Estimates, from a fitted model

Columns: ML-estimated thermal expansion coefficient [10⁻⁶/K]; ML-estimated hardness H [GPa]; ML-estimated formation enthalpy [eV atom⁻¹]; ML-estimated θ_D [K]; ML-estimated room-temperature thermal conductivity [W/mK]
Si4Sb is 4.6 6.4 0.04 380 12.9
BiSiTm₃ is 12 4.1 -0.85 240 7.8
Mg₈Pt₅ is 14 4.8 -0.69 280 66
GdAl1.23Si0.77 [I41/amd] is 13 4.3 -0.67 380 13.5
Mo₃N₁₃PrSr₉ is 11 5.9 -1.06 340 2.22
Y₀.₇₅Tm₀.₂₅Si₁.₆₇ is 13 6.0 -0.72 430 12.8
Hf₂Se₀.₀₅₉₁S₀.₉₂₅₉ is 9 5.6 -1.15 300 12.7
Pt₀.₉Pd₀.₁ is 9 0.76 0.01 240 62
Co₀.₈₄Zn₀.₁₆O [Fm-3m, #225] is 13 6.1 -1.37 490 5.5
Ta0.55Ti0.45 is 7.1 3.5 -0.02 200 12.6
CuIn₂La is 16 2.8 -0.45 240 16.8
Rb3Hf2F14 [C2/m] is 25 2.0 -3.36 210 1.37
CoFeO₄Si [Pnma, #62] is 9 6.9 -2.16 520 2.81
europium(III) bromide (EuBr₃) is 24 0.9 -2.03 150 1.14
AlPd₃ is 13 3.5 -0.67 330 44.2
Al₄Ni₃ is 11 13 -0.59 570 73
F₁₈HfSrTe₂ is 23 1.6 -2.73 220 1.02
Mg₀.₁Zn₀.₉SiN₂ is 4.4 17 -1.04 730 13.7
H₆O₁₂S₃Y₂ is 18 2.7 -1.86 380 2.16
AlSZr₂ is 9 4.5 -1.16 390 21.1
Mn0.97Y0.002Mg0.018Ca0.01SiO3 is 10 6.7 -2.77 560 2.85
LaCr₀.₄₇Ca₀.₅₃O₃ is 11 9 -3.28 420 2.37
MoS₁₂Yb₆ [R-3, #148] is 12 3.5 -1.83 260 1.27
Hg₃MgO₅Sn is 13 4.1 -1.34 230 2.06